Estimated by a model fitted to DFT

| formula | functional | remark | work of separation [J m⁻²] |
|---|---|---|---|
| silver (111) on a β-silicon nitride-structured silicon nitride (0001) substrate | estimated r2SCAN+rVV10 | this method failed its lab check | 1 |
| LaRh₂ (100)/bixbyite-type praseodymium(III) oxide (100) interface | estimated r2SCAN+rVV10 | this method failed a lab check: work of separation | 2 |